trigonal BiLaO7Ti2 (P3_121) by ML-r2SCAN => shear modulus 67 GPa
AgSb3O8 (P21/c) by ML-r2SCAN => shear modulus 56 GPa
orthorhombic Cl8LiNb3 (Cmce) by ML-r2SCAN => shear modulus 12.4 GPa
triclinic Co3Cu3Fe3Ni4Si3 (P1) by ML-r2SCAN => shear modulus 76 GPa
cubic Ca4O19Sb6 (I23) by ML-r2SCAN => shear modulus 46.4 GPa
Rb3GdBr6 (C2) by ML-r2SCAN+rVV10 => shear modulus 5.1 GPa
tetragonal MnNiO10P2Sb2 (P4/mmm) by ML-r2SCAN+U => shear modulus 41.1 GPa
hexagonal Mo3Se8Sr2 (P6_3mc) by ML-r2SCAN+U => shear modulus 15.8 GPa
tetragonal GdH6In (I-42m) by ML-r2SCAN+rVV10 => shear modulus 26.9 GPa
hexagonal CsN6NbZr4 (P6_3/mmc) by ML-r2SCAN => shear modulus 98 GPa
Cu4CoGe2S7 (C2) by ML-r2SCAN => shear modulus 37.5 GPa
cubic BaS5SrY2 (I-43m) by ML-r2SCAN+rVV10 => shear modulus 34.4 GPa
rhombohedral Hg3Na16Te8 (R-3m) by ML-r2SCAN+rVV10 => shear modulus 11.2 GPa
MgSnO2F2 (P-42m) by ML-r2SCAN => shear modulus 63 GPa
hexagonal B2Ru3Y (P6/mmm) by ML-r2SCAN => shear modulus 113 GPa
tetragonal IrSc5Zn4 (P4/mmm) by ML-r2SCAN => shear modulus 52 GPa